Estimated by a model fitted to DFT

Q: What does ML-predicted r2SCAN give for La interstitial migration in wurtzite beryllia in P63mc (3+ charge state)?
A: The migration barrier is 2.79 eV.

Q: What does surrogate HSE06 give for Pd migration by the interstitial mechanism in AlN in P63mc (wurtzite, charge +2)?
A: The migration barrier is 1.58 eV.

Task: estimate the ML-estimated HSE06 result for Co interstitial migration in monoclinic hafnium dioxide in P21/c (1+ charge state).
Answer: migration barrier 3.02 eV

Q: What does ML-predicted HSE06 give for H interstitial migration in rutile germanium oxide in P42/mnm (1- charge state)?
A: The migration barrier is 0.7 eV.

Task: estimate the estimated r2SCAN result for vacancy-assisted diffusion of substitutional Sn on C sites in 4H-carborundum in P63mc (1- charge state).
Answer: migration barrier 5.04 eV

Task: estimate the surrogate r2SCAN result for Pd migration by the interstitial mechanism in LaAlO3 in R-3c (rhombohedral, charge +1).
Answer: migration barrier 1.85 eV

Q: What does ML-estimated r2SCAN give for Sb interstitial migration in monoclinic zirconium oxide in P21/c (3+ charge state)?
A: The migration barrier is 2.22 eV.

Task: estimate the ML-r2SCAN result for N interstitial migration in zinc-blende indium(III) phosphide in F-43m (1- charge state).
Answer: migration barrier 1.55 eV

Task: estimate the surrogate r2SCAN result for I migration by the interstitial mechanism in YOF in R-3m (rhombohedral, charge +3).
Answer: migration barrier 2 eV

Task: estimate the surrogate r2SCAN result for vacancy-assisted diffusion of substitutional Mo on Ta sites in rock-salt tantalum monocarbide in Fm-3m.
Answer: migration barrier 4.97 eV

Task: estimate the ML-r2SCAN result for Mn migration by the interstitial mechanism in BAs in F-43m (zinc-blende, charge +2).
Answer: migration barrier 1.87 eV

Task: estimate the ML-r2SCAN result for S interstitial migration in zinc-blende aluminium arsenide in F-43m (2+ charge state).
Answer: migration barrier 1.19 eV

Q: What does estimated r2SCAN give for Sb interstitial migration in rutile stannic oxide in P42/mnm (1+ charge state)?
A: The migration barrier is 0.84 eV.

Q: What does estimated r2SCAN give for Ta interstitial migration in garnet Y3Al5O12 in Ia-3d (neutral charge state)?
A: The migration barrier is 1.15 eV.

Task: estimate the ML-predicted r2SCAN result for Ti interstitial migration in zinc-blende gallium(III) antimonide in F-43m (2+ charge state).
Answer: migration barrier 1.22 eV

Task: estimate the surrogate r2SCAN result for vacancy-assisted diffusion of substitutional As on Ti sites in C54 titanium disilicide in Fddd.
Answer: migration barrier 3.71 eV

Task: estimate the estimated r2SCAN result for Ga interstitial migration in fluorite-type calcium difluoride in Fm-3m (1- charge state).
Answer: migration barrier 0.76 eV

Q: What does ML-estimated HSE06 give for Ta interstitial migration in hexagonal lanthanum(III) oxide in P-3m1 (5+ charge state)?
A: The migration barrier is 1.73 eV.

Task: estimate the ML-predicted r2SCAN result for Ta migration by the interstitial mechanism in TiO2 in I41/amd (anatase, charge +2).
Answer: migration barrier 1.62 eV

Q: What does ML-estimated r2SCAN give for As interstitial migration in α-quartz silicon dioxide in P3221 (3+ charge state)?
A: The migration barrier is 0.57 eV.

Task: estimate the ML-estimated HSE06 result for Cr migration by the interstitial mechanism in ZnTe in F-43m (zinc-blende, charge +1).
Answer: migration barrier 0.56 eV

Q: What does ML-predicted r2SCAN give for Hf interstitial migration in tetragonal stannous oxide in P4/nmm (2+ charge state)?
A: The migration barrier is 1.24 eV.

Task: estimate the surrogate r2SCAN result for N migration by the vacancy mechanism in ZrSiO4 in I41/amd (zircon-type, on O's site, paired with a vacancy of O, charge +3).
Answer: migration barrier 2.12 eV

Task: estimate the ML-estimated r2SCAN result for C migration by the interstitial mechanism in Si2N2O in Cmc21 (orthorhombic, charge 0).
Answer: migration barrier 1.93 eV

Task: estimate the ML-r2SCAN result for Sr migration by the vacancy mechanism in Ru in P63/mmc (hcp, on Ru's site, paired with a vacancy of Ru).
Answer: migration barrier 2.67 eV